Rough figures, taken from calculations and perturbed at random.

Applied to Fe replacing Al or Ga at the interface of AlN grown on GaN(0001) (areal density 2.85 × 10¹⁴ cm⁻²), approximate DFT-r2SCAN gives the energy of the Ga-site substitutional defect in the first atomic layer on the GaN side, relative to the primary interface site as 0.1 eV.
Checked the approximate DFT-r2SCAN energy difference ΔE (substitutional site in the 3rd Si atomic plane minus main interfacial site) for Zn substituting for Ge or Si at the Ge/Si(110) heterointerface (areal density 1.59 × 10¹⁴ cm⁻²) and got 0.73 eV.
Using approximate DFT-HSE06, we find that the energy of the substitutional solute in the first atomic layer on the Ge side, relative to the primary interface site for Pb_Ge or Pb_Si at the Ge/Si₀.₂₅Ge₀.₇₅(001) heterointerface (areal density 1.59 × 10¹⁴ cm⁻²) (remark: the alloy is an ordered stand-in) is 0.0 eV.
What does approximate DFT-HSE06 give for the energy of the As-site substitutional defect in the first atomic layer on the Al₀.₂₅Ga₀.₇₅As side, relative to the primary interface site of substitutional C on the As site at the Al₀.₂₅Ga₀.₇₅As/GaAs(001) interface (areal density 1.56 × 10¹⁴ cm⁻²)? 0.0 eV.
Method: approximate DFT-r2SCAN; property: dopant energy on the Ga sublattice deep inside GaAs, relative to the primary interface site; structure: Al in place of Ga or In at the interface of In0.25Ga0.75As on GaAs(001) (1.56×10¹⁴ per cm²); value: about 0.06 eV.
The approximate DFT-r2SCAN energy of the substitutional solute in the first atomic layer on the Ge side, relative to the primary interface site for Te in place of Ge or Si at the interface of Ge on Si0.25Ge0.75(001) (1.59×10¹⁴ per cm²) (remark: the alloy is an ordered stand-in) is 0.02 eV.
[approximate DFT-HSE06] The dopant energy on the As sublattice deep inside GaAs, relative to the primary interface site for substitutional Bi on the As site at the In₀.₂₅Ga₀.₇₅As/GaAs(001) interface (areal density 1.56 × 10¹⁴ cm⁻²) is about -0.02 eV.
The approximate DFT-HSE06 E(Ga site, GaN atomic layer 3) − E(main interface site) for Mn in place of Al or Ga at the interface of Al0.25Ga0.75N on GaN(0001) (2.85×10¹⁴ per cm²) is -0.02 eV.
If approximate DFT-r2SCAN is used for Sc replacing Ga or In at the interface of In₀.₅Ga₀.₅P grown on GaAs(001) (areal density 1.56 × 10¹⁴ cm⁻²), the resulting dopant energy on the Ga sublattice deep inside GaAs, relative to the primary interface site is 0.4 eV.
At the approximate DFT-r2SCAN level, the energy of the substitutional solute in the first atomic layer on the Si side, relative to the primary interface site for N_Ge or N_Si at the Si₀.₅Ge₀.₅/Si(001) interface (areal density 1.69 × 10¹⁴ cm⁻²) (remark: another sort of site lies lower; the alloy is an ordered stand-in) is 0.1 eV.
Within approximate DFT-HSE06, the dopant energy on the As sublattice deep inside In₀.₂₅Ga₀.₇₅As, relative to the primary interface site for substitutional O on the As site at the In₀.₂₅Ga₀.₇₅As/GaAs(001) interface (areal density 1.56 × 10¹⁴ cm⁻²) comes to -0.1 eV.
What does approximate DFT-r2SCAN give for the E(In site, InP atomic layer 3) − E(main interface site) of Ga replacing Al or In at the interface of In₀.₅Al₀.₅As grown on InP(001) (areal density 1.43 × 10¹⁴ cm⁻²)? about 0.01 eV.
The approximate DFT-HSE06 functional places the dopant energy on the Si sublattice deep inside Si₀.₅Ge₀.₅, relative to the primary interface site for Mg_Ge or Mg_Si at the Si₀.₅Ge₀.₅/Si(111) interface (areal density 1.95 × 10¹⁴ cm⁻²) (remark: the alloy is an ordered stand-in) at about -0.04 eV.
